Surrogate-model predictions

With ML-HSE06, we obtain for a Cd_Ga substitution next to W on the Ga site in wurtzite GaN a binding energy (positive if they attract) (between neutral defects) of 3.09 eV.
With estimated r2SCAN, we obtain for Na substituting Si and migrating via a Si vacancy in NiSi (space group Pnma) (orthorhombic) a kinetic barrier to long-range diffusion of 1.98 eV.
Calculations on the first-neighbour pair formed by Pd on the Si sublattice and a vacant Si site in 3C-SiC (space group F-43m) with estimated HSE06 (remark: shallow levels aren't counted) yield a 0/-1 thermodynamic level below the CBM of 1.16 eV.
With estimated HSE06, we obtain for a nearest-neighbor pair of Si replacing an Al atom and Ba on the Al site in zinc-blende AlAs (space group F-43m) a stabilization energy of the pair in Ba_Al(-1) + Si_Al(+1) → Ba_Al–Si_Al(0) of 0.58 eV.
Calculations on the La_Si-Sn_Si pair in beta-Si3N4 with ML-estimated HSE06 yield a fixed-charge binding energy for La_Si(0) + Sn_Si(0) → La_Si–Sn_Si(0) of 0.17 eV.
With ML-r2SCAN, we obtain for the Fe_Zn–V_Zn complex with charge -1 in ZnO (space group P63mc) (wurtzite) a long-range migration barrier of 1.18 eV.
With surrogate r2SCAN, we obtain for Cu on Zn moving with a neighbouring V_Zn with charge -1 in ZnS (zinc-blende) a kinetic barrier to long-range diffusion of 1.42 eV.
With ML-r2SCAN, we obtain for substitutional C on the O sublattice diffusing with a O vacancy in charge state +2 in Al2O3 (space group C2/m) (θ-phase) a kinetic barrier to long-range diffusion of 2.74 eV.
With ML-estimated HSE06, we obtain for F substituting for O paired with Nb replacing a Hf atom in polar orthorhombic HfO2 a binding energy when E_F lies at the host's own trapped hole's level of -0.19 eV.
Calculations on a complex of the Si vacancy and C occupying one O site at nearest-neighbour separation in α-quartz SiO2 with ML-estimated HSE06 yield a pair binding energy at total charge -3 of 3.58 eV.
With surrogate HSE06, we obtain for Fe on the Al sublattice and Sr at a site normally held by Al side by side in 2H-AlN a binding energy with pair and constituents neutral of 0.5 eV.
With ML-HSE06, we obtain for Sn on Sc's site next to interstitial Be in cubic Sc2O3 (remark: shallow levels aren't counted) a ε(+1/-1) referenced to the valence band edge of 4.97 eV.
Calculations on interstitially diffusing Sb in the +1 charge state in GaP (zinc-blende) with ML-predicted HSE06 yield an activation energy for migration of 0.84 eV.
With ML-predicted HSE06, we obtain for the Sc_Mo-V_Mo pair in 2H-MoS2 (space group P63/mmc) a stabilization energy of the pair in Sc_Mo(-1) + v_Mo(0) → Sc_Mo–v_Mo(-1) of 1.1 eV.
With surrogate HSE06, we obtain for Ge substituting for Si paired with Mg substituting for Si in diamond cubic Si (space group Fd-3m) (remark: shallow levels aren't counted) a E(0/-1) − E_VBM of 0.5 eV.
With ML-predicted HSE06, we obtain for the Ge_Ga-Na_Ga pair in β-Ga2O3 a binding energy evaluated at mid-gap of 0.97 eV.
With estimated HSE06, we obtain for the Li_Ce-Sc_Ce pair in ceria (CeO2) a fixed-charge binding energy (q = 0) of 0.95 eV.
Calculations on the Ba_B-V_B pair in hexagonal BN with estimated HSE06 yield a stabilization energy of the pair in Ba_B(0) + v_B(-1) → Ba_B–v_B(-1) of 4.37 eV.
Calculations on a S_O substitution beside Na on the In site in bixbyite In2O3 with ML-estimated HSE06 (remark: shallow levels aren't counted) yield a CBM-referenced depth of ε(+2/0) of 0.81 eV.
Calculations on the nearest-neighbour pair of P on the O sublattice and Br substituting for O in cuprite (Cu2O) with ML-HSE06 yield a pair binding energy (Br_O(+1) + P_O(-1) → Br_O–P_O(0)) of 0.52 eV.
With surrogate HSE06, we obtain for a single Ba atom replacing Zr with Sb occupying one Zr site as its nearest neighbour in monoclinic ZrO2 (space group P21/c) a charge-conserving binding energy for Ba_Zr(-2) + Sb_Zr(-1) → Ba_Zr–Sb_Zr(-3) of -0.08 eV.
With ML-estimated HSE06, we obtain for the nearest-neighbour pair of substitutional Sb on the Si site and Ta at a site normally held by Zr in zircon (ZrSiO4) a binding energy associated with Sb_Si(-1) + Ta_Zr(0) → Sb_Si–Ta_Zr(-1) of 0.63 eV.
Calculations on a single Be interstitial adjacent to substitutional Ti on the Ga site in In0.5Ga0.5As, with In and Ga in alternate (001) planes (the real alloy is mostly random) with ML-HSE06 (remark: shallow levels aren't counted) yield a transition level above valence band (+3/+1) of 0.37 eV.
With ML-estimated HSE06, we obtain for the first-neighbour pair formed by Y occupying one Ge site and one Cr atom in an interstitial position in quartz-type GeO2 (remark: shallow levels aren't counted) a E(0/-1) − E_VBM of 4.85 eV.